Surrogate-model predictions

[ML-estimated r2SCAN+rVV10] Fd-3m Bi2Ru2O7(100) on Fm-3m Co(110): ideal work of separation (W_sep) = 2.29 J m⁻²
[ML-estimated r2SCAN+rVV10] BiOI(001)/BaMoO₄(001): ideal work of separation (W_sep) = 0.32 J m⁻²
[ML-estimated r2SCAN+rVV10] Sb(0001) on an O-terminated PtCoO₂(0001) (delafossite structure) substrate (remark: this method has passed no lab check, and failed one on pairs that react): separation work = 1.45 J m⁻²
[ML-estimated r2SCAN+rVV10] NdGa₂(10-12)/Sn(110): ideal work of separation (W_sep) = 1.89 J m⁻²
[ML-estimated r2SCAN+rVV10] YCuS₂(100)/CaSe(100): ideal work of separation (W_sep) = 0.34 J m⁻²
[ML-estimated r2SCAN+rVV10] Pnma LaRhO3(100) on Fm-3m Rb2S(110): ideal work of separation (W_sep) = 1.06 J m⁻²
[ML-estimated r2SCAN+rVV10] Co₂FeAl(110)/Cs₂HgO₂(110) (remark: this method failed a lab check: work of separation): ideal work of separation (W_sep) = 1.48 J m⁻²
[ML-estimated r2SCAN+rVV10] Sn(100)/CrB₄(101): ideal work of separation (W_sep) = 1.76 J m⁻²
[ML-estimated r2SCAN+rVV10] YCu₅(0001)/Cu₂SnTe₃(010): ideal work of separation (W_sep) = 1.63 J m⁻²
[ML-estimated r2SCAN+rVV10] LaSn₃(110)/ZrTe₃(001): ideal work of separation (W_sep) = 0.9 J m⁻²
[ML-estimated r2SCAN+rVV10] Fddd TiGe2(111) on R-3m Bi(0001): ideal work of separation (W_sep) = 0.65 J m⁻²
[ML-estimated r2SCAN+rVV10] I41md NbP(001) on Pmn21 Ag3PS4(100) (remark: this method failed a lab check: work of separation): ideal work of separation (W_sep) = 2.73 J m⁻²